Machine-learning estimates, not calculations

Crystal, Method, Remark, Work of separation [J/m^2]
tetragonal bismuth oxychloride (001) with an orthorhombic SrNbO3(100) overlayer, estimated r2SCAN+rVV10, this method failed a lab check: work of separation, 0.8
Pm-3m MgAu(100) on I4/mmm Pt2Si(112), estimated r2SCAN+rVV10, -, 3
rock-salt thorium monophosphide (100) with a tetragonal TiAlN2(110) [rock salt (100)] overlayer, estimated r2SCAN+rVV10, -, 1.2
nickel(001) on a zinc metatitanate (10−14) substrate, estimated r2SCAN+rVV10, this method failed a lab check: a work of adhesion's change between two substrates, 1.8
rhenium(0001) on a ZrO2-terminated barium zirconate (001) substrate, estimated r2SCAN+rVV10, this method failed a lab check: a work of adhesion's change between two substrates, 1.4
orthorhombic nickel monosilicide (011) with a tetragonal molybdenum dioxide (100) overlayer, estimated r2SCAN+rVV10, -, 1.7
cubic AuZn(100) with a cubic HoTl(111) overlayer, estimated r2SCAN+rVV10, -, 2.6
hexagonal SrCuAs(0001) with a C15 YNi2(111) overlayer, estimated r2SCAN+rVV10, this method failed a lab check: work of separation, 1.8
R-3m Th3N4(0001) on P-3m1 La2O3(0001), estimated r2SCAN+rVV10, -, 2.2
P63/mmc C(0001) on P63/mmc BaAgP(0001), estimated r2SCAN+rVV10, this method failed a lab check: work of separation, 0.5
Al3Sc(111) on a niobium monoxide (110) substrate, estimated r2SCAN+rVV10, "this method has passed no lab check, and failed one on pairs that react", 2.8
orthorhombic CsS(101) with an orthorhombic barium zinc fluoride (010) overlayer, estimated r2SCAN+rVV10, -, 0.3
P6/mmm SrAg5(0001) on I4/mcm Ta5Si3(110), estimated r2SCAN+rVV10, -, 2.6
TiAl(101) on WSi2(001) (molybdenum disilicide structure), estimated r2SCAN+rVV10, "this method has passed no lab check, and failed one on pairs that react", 3.6
Ni(111) on MoSi2(001) (molybdenum disilicide structure), estimated r2SCAN+rVV10, "this method has passed no lab check, and failed one on pairs that react", 4.6
I4/mmm NbGa3(112) on Fm-3m Au(111), estimated r2SCAN+rVV10, -, 2.4
tetragonal titanium trialuminide (112) with a C40 tantalum digermanide (10-11) overlayer, estimated r2SCAN+rVV10, -, 2.7
orthorhombic Ba2ZnAs2(010) with a cubic MgAg(100) overlayer, estimated r2SCAN+rVV10, this method failed a lab check: work of separation, 0.9
Pm-3m ZrIr3(100) on Fd-3m HfMo2(100), estimated r2SCAN+rVV10, -, 6.1
magnesium(0001) on a lead tungstate (101) substrate, estimated r2SCAN+rVV10, this method failed a lab check: a work of adhesion's change between two substrates, 0.6
orthorhombic thallium iodide (001) with a cubic strontium telluride (100) overlayer, estimated r2SCAN+rVV10, -, 0.4
R-3m Y2C(0001) on P21/c Pd7Se2(100), estimated r2SCAN+rVV10, -, 3.4
I41/amd HfSiO4(101) on Cmc21 Sr2Nb2O7(010), estimated r2SCAN+rVV10, -, 1.2
lithium(110) on a calcium fluoride (110) substrate, estimated r2SCAN+rVV10, this method failed a lab check: a work of adhesion's change between two substrates, 0.8
trigonal CaMg2As2(10-11) with a rutile iridium oxide (101) overlayer, estimated r2SCAN+rVV10, this method failed a lab check: work of separation, 1.6
tetragonal AgLaOS(102) with a trigonal magnesium iodide (01-11) overlayer, estimated r2SCAN+rVV10, -, 0.7
monoclinic yttrium oxyorthogermanate (110) with a cubic iridium(111) overlayer, estimated r2SCAN+rVV10, this method failed a lab check: work of separation, 1.7
tetragonal barium tungstate (001) with a hexagonal Zr5Al3C(10-10) overlayer, estimated r2SCAN+rVV10, this method failed a lab check: work of separation, 0.9
fcc copper(100) with an orthorhombic chrome carbide (101) overlayer, estimated r2SCAN+rVV10, -, 3.4
orthorhombic BaPdS2(010) with an orthorhombic Hf3AlN(001) overlayer, estimated r2SCAN+rVV10, this method failed a lab check: work of separation, 2.2
Pnnm Ti2Se(100) on P63/mmc ZrNi3(10-11), estimated r2SCAN+rVV10, -, 4.3
antifluorite lithium oxide (111) with an orthorhombic YGe3(010) overlayer, estimated r2SCAN+rVV10, this method failed a lab check: work of separation, 0.8